Estimates, from a fitted model

Columns: ML-estimated θ_D [K]; ML-estimated enthalpy of formation [eV per atom]
La0.3Sm0.7NiBN 425 -1.0
Ba0.92Ni4Sb3.6Sn8.4 [Im-3] 260 -0.33
Ce0.96Dy0.04Ni1.712As2 299 -0.9
Hf18Mn32Fe6Ni44 347 -0.34
Mo0.87Zr0.13B2 784 -0.50
Rb1.6K0.4CuO2 231 -1.3
cubic Mn2.6Zn0.4In [#215] 315 -0.05
Rb6Ce2Si6Se15S4 174 -1.3